crystal  space group  case  theory  result
Hf2MoC  C2/m  -  ML-r²SCAN  net magnetization 0.00 μB per atom
BiPt$_6$Pd$_5$  Immm  -  ML-r²SCAN  cohesive energy E$_c$ including the spin-orbit interaction 4.5 eV/atom
Mn2MgNiP (manganese magnesium nickel phosphide)  #123  -  ML-r²SCAN  ε$_2$ at 5 eV excluding the intraband (Drude) term 7.4
InLa$_3$  Pm$\bar{3}$m  -  ML-r²SCAN  ε$_2$ at 1 eV excluding the intraband (Drude) term 44
ZrAs$_2$Te$_6$  C2/m  -  ML-r2SCAN+rVV10  energy of the lowest-lying plasmon 17 eV
IrCe$_2$CaBi  Pc  -  ML-r²SCAN  L* (CIELAB colour) 71
Zn$_9$Mg$_2$Y  R$\bar{3}$m  -  ML-r²SCAN  universal anisotropy index (5G_V/G$_R$ + K$_V$/K$_R$ − 6) 0.22
Ga$_2$CuIr$_2$MnV$_2$  P$\bar{4}$m2  (110)-oriented surface  ML-r²SCAN  isotropic surface stress f (tensile positive) 2.6 N/m
Yb$_2$Ba$_3$O$_5$S  P4/mmm  -  ML-HSE  predicted minimum direct energy gap 3.7 eV
Hg$_2$NiS$_3$  Pnma  -  ML-r2SCAN+rVV10  spacing of the two lowest conduction bands in the spin channel of the CBM 0.1 eV
Ca4CuSi4Pd3Rh4  Pm  -  ML-r²SCAN  incompressibility K 108 GPa
AuSn$_6$Ga$_3$Mg$_4$Ca$_2$  R3  -  ML-r²SCAN  ρ$_{0λ}$ along the best axis 39 ×10⁻¹⁶ Ω m²
RuNi6Cu  P4/mmm  -  ML-r²SCAN  ν 0.30
Fe8Cu6Ni11Pt4  Pnnm  -  ML-r²SCAN  ε$_2$ at 1 eV excluding the intraband (Drude) term 37
Pt$_6$MoV  P$\bar{6}$m2  -  ML-r²SCAN  ε$_2$ at 0.5 eV excluding the intraband (Drude) term 84
Ca$_4$TbO$_{10}$B$_3$  Cm  -  ML-r²SCAN  E$_{ZPE}$ 86 meV per atom